Machine-learned estimates follow: all values approximate what the named method would give, and none is a calculation or measurement. Some random noise has been added.

Turning to interstitial Ag paired with one Cr atom in place of a host Si atom at nearest-neighbour distance in Si (remark: all defects neutral), the surrogate HSE06 pairwise binding energy amounts to 3.00 eV.
With surrogate HSE06, the defect binding energy (pair and separate parts all uncharged, positive means bound) for a single Zr atom replacing Si in the first coordination shell of an interstitial Hf atom in SiGe (F-43m) is 1.8 eV.
Modelling a dopant-vacancy complex of composition InGeV in Si with surrogate HSE06, one finds that the total complex binding energy (summed formation energies of the neutral constituents minus that of the neutral cluster) is about 2.7 eV.
The surrogate HSE06 prediction for the binding energy (separated minus paired, all defects neutral) of an extra N atom between lattice sites and an interstitial Hf atom side by side in germanium is 3.1 eV.
In the surrogate HSE06 description of the Fe_i defect added to a vacant site bordered by one Se in substitutional positions in silicon (remark: all defects neutral), the stepwise interstitial binding energy is 3.55 eV.
Surrogate HSE06 | a single B atom replacing Si immediately neighbouring Ta at a site normally held by Si in silicon | binding energy (drop in energy from two distant neutral defects to one neutral pair) | 1.8 eV
For the pair dissociation energy (energy needed to split the neutral pair into isolated neutral defects) for the nearest-neighbour pair of Ba occupying one Ge site and the Au interstitial in SiGe, ordered as zinc blende (the real alloy is random), the surrogate HSE06 value is 2.2 eV.
In surrogate HSE06, the defect-pair binding energy (all species neutral, positive for attraction) associated with an interstitial Zn atom next to the B_Ge substitutional defect in SiGe is about 1.2 eV.
